Estimates, from a fitted model

For each compound: ML-estimated bulk modulus [GPa]; ML-estimated modulus of rigidity [GPa]; ML-estimated highest zone-center phonon frequency [cm-1]; ML-estimated atomic volume [Å³]
O4 Si1 Ti1 170, 89, 1000, 10.76
Fe$_{0.2}$Co$_{0.8}$ 170, 76, 280, 11.38
Fe6Cu2O 140, 59, 440, 11.81
Li2Cd3Ge6O16 100, 42.2, 890, 12.24
Fe1 Hg2 68, 20.8, 180, 18.55
Cr1 Na1 O6 Si1 Te1 80, 52, 970, 12.12
Al0.8455Ru0.0445B2 180, 120, 1000, 8.60
EuPd$_{3}$B$_{0.456}$Si$_{0.024}$ 130, 41.4, 350, 16.44
FeH2AsO5 61, 36.4, 2400, 10.30
F1 Nb1 110, 47.4, 340, 14.62
F6 Mn1 Sr1 56, 25.7, 620, 12.37
Nb1 Y2 60, 25.0, 170, 27.0
C$_{0.99}$B$_{0.01}$ 420, 494, 1400, 5.84
FeTa3Si 230, 115, 400, 15.41
EuN10Ni2Si6 180, 107, 1000, 10.84
Bi2 S2 Se1 43, 21.8, 240, 26.5
Fe2 O11 W4 180, 74, 810, 11.11
Br2 O6 Pd1 20, 12.3, 880, 15.00
Mg1 O4 Te1 150, 89, 810, 10.98
Sr2FeH6 (Fm-3m) 52, 36.6, 1700, 11.40
Os0.51Ru0.49 (P63/mmc) 370, 242, 230, 13.76
Au2 Ge2 100, 26.7, 200, 18.70
Ag1 La2 O10 V3 100, 39.9, 900, 13.52
As1 Se4 Sm1 (I4$_{1}$/amd, tetragonal) 42, 17.7, 290, 26.6